# Neural-network predictions for known or invented materials (not calculations)

ML-r2SCAN+rVV10 with HSE06 band edges run on P63/mmc AgCoO2(0001) on P4/nmm Bi2OS2(001) finished: valence band offset of the film with respect to the substrate = 0.15 eV
ML-r2SCAN+rVV10 with HSE06 band edges run on CaSnO3 (10-14) (R-3) grown on RbCl (100) (Fm-3m) finished: valence band offset of the film with respect to the substrate = 0.44 eV
ML-r2SCAN+rVV10 with HSE06 band edges run on RbF (100) (Fm-3m) grown on GeO2 (100) (P4_2/mnm) finished: valence band offset of the film with respect to the substrate = 1.84 eV
ML-r2SCAN+rVV10 with HSE06 band edges run on Sr3BiN (110) (Pm-3m) grown on C (110) (Fd-3m) finished: valence band offset of the film with respect to the substrate = 1.79 eV
ML-r2SCAN+rVV10 with HSE06 band edges run on MoO3 (100) (Pnma) grown on N (100) (Fd-3m) finished: valence band offset of the film with respect to the substrate = -0.95 eV
ML-r2SCAN+rVV10 with HSE06 band edges run on CuI (100) (F-43m) grown on BaHCl (001) (P4/nmm) finished: valence band offset of the film with respect to the substrate = 1.53 eV
ML-r2SCAN+rVV10 with HSE06 band edges run on AlF3 (0001) (R-3c) grown on WSe2 (0001) (P6_3/mmc) finished: valence band offset of the film with respect to the substrate = -7.25 eV
ML-r2SCAN+rVV10 with HSE06 band edges run on Cu3VS4 (110) (P-43m) grown on SrBr2 (001) (P4/n) finished: valence band offset of the film with respect to the substrate = 1.91 eV
ML-r2SCAN+rVV10 with HSE06 band edges run on SiB3 (110) (Imma) grown on MnPS3 (001) (C2/m) finished: valence band offset of the film with respect to the substrate = 1.21 eV
ML-r2SCAN+rVV10 with HSE06 band edges run on SrO (100) (Fm-3m) grown on PdP2O6 (210) (Pmna) finished: valence band offset of the film with respect to the substrate = 0.76 eV
ML-r2SCAN+rVV10 with HSE06 band edges run on SrAs (10-10) (P-62m) grown on LaInO3 (001) (Pnma) finished: valence band offset of the film with respect to the substrate = 2.60 eV
ML-r2SCAN+rVV10 with HSE06 band edges run on Fd-3m MgAl2O4(100) on P21/m HfSe3(001) finished: valence band offset of the film with respect to the substrate = -2.96 eV
ML-r2SCAN+rVV10 with HSE06 band edges run on Y6WO12 (01-12) (R-3) grown on Ca2GeO4 (010) (Pnma) finished: valence band offset of the film with respect to the substrate = 0.41 eV
ML-r2SCAN+rVV10 with HSE06 band edges run on LiCl (100) (Fm-3m) grown on CsCl (100) (Pm-3m) finished: valence band offset of the film with respect to the substrate = -0.31 eV
ML-r2SCAN+rVV10 with HSE06 band edges run on Fm-3m SrS(100) on C2/m As2Te3(100) finished: valence band offset of the film with respect to the substrate = -0.55 eV
ML-r2SCAN+rVV10 with HSE06 band edges run on KPrO2 (10-14) (R-3m) grown on GaAs (111)B (F-43m), coincidence cell 2 (remark: 4f levels left out) finished: valence band offset of the film with respect to the substrate = -2.33 eV
ML-r2SCAN+rVV10 with HSE06 band edges run on P63mc AlN(10-10) on Fm-3m BaO(100) finished: valence band offset of the film with respect to the substrate = 0.52 eV
ML-r2SCAN+rVV10 with HSE06 band edges run on AlP (100) (F-43m) grown on BaGeO3 (001) (P2_12_12_1) finished: valence band offset of the film with respect to the substrate = 3.41 eV
ML-r2SCAN+rVV10 with HSE06 band edges run on Pnma CaTiO3(001) on Ima2 Ca2Ga2O5(010) finished: valence band offset of the film with respect to the substrate = -0.65 eV
ML-r2SCAN+rVV10 with HSE06 band edges run on MgF2 (100) (P4_2/mnm) grown on GeSb2Te4 (0001) (R-3m) finished: valence band offset of the film with respect to the substrate = -6.65 eV
ML-r2SCAN+rVV10 with HSE06 band edges run on SnTe (100) (Fm-3m) grown on TeO2 (110) (P4_12_12) finished: valence band offset of the film with respect to the substrate = 2.71 eV
ML-r2SCAN+rVV10 with HSE06 band edges run on MgAl2O4 (110) (Fd-3m) grown on BaAgP (0001) (P6_3/mmc) finished: valence band offset of the film with respect to the substrate = -5.56 eV
ML-r2SCAN+rVV10 with HSE06 band edges run on P42/mnm GeO2(100) on P42/nmc ZrO2(001) finished: valence band offset of the film with respect to the substrate = 0.27 eV
ML-r2SCAN+rVV10 with HSE06 band edges run on KYS2 (0001) (R-3m) grown on Te (10-10) (P3_121), coincidence cell 2 finished: valence band offset of the film with respect to the substrate = -0.05 eV
ML-r2SCAN+rVV10 with HSE06 band edges run on KYS2 (10-14) (R-3m) grown on BaTiF6 (01-12) (R-3m) finished: valence band offset of the film with respect to the substrate = 4.92 eV
ML-r2SCAN+rVV10 with HSE06 band edges run on InP (110) (F-43m) grown on KInTe2 (110) (I4/mcm), coincidence cell 2 finished: valence band offset of the film with respect to the substrate = -0.36 eV
ML-r2SCAN+rVV10 with HSE06 band edges run on SrAl4O7 (110) (C2/c) grown on Al2O3 (01-12) (R-3c) finished: valence band offset of the film with respect to the substrate = 0.40 eV
ML-r2SCAN+rVV10 with HSE06 band edges run on P42/mnm CoF2(100) on I4/mmm Bi2O2Se(103) finished: valence band offset of the film with respect to the substrate = -1.31 eV
ML-r2SCAN+rVV10 with HSE06 band edges run on SnO2 (100) (P4_2/mnm) grown on TlErS2 (0001) (R-3m) (remark: 4f levels left out) finished: valence band offset of the film with respect to the substrate = -3.49 eV
ML-r2SCAN+rVV10 with HSE06 band edges run on SnSe2 (0001) (P-3m1) grown on AlSb (110) (F-43m) finished: valence band offset of the film with respect to the substrate = -0.62 eV
ML-r2SCAN+rVV10 with HSE06 band edges run on F-43m SiGe(110) on I41/a BaMoO4(001) finished: valence band offset of the film with respect to the substrate = 4.60 eV
ML-r2SCAN+rVV10 with HSE06 band edges run on CuGaO2 (11-20) (R-3m) grown on Ge (100) (Fd-3m) finished: valence band offset of the film with respect to the substrate = -1.51 eV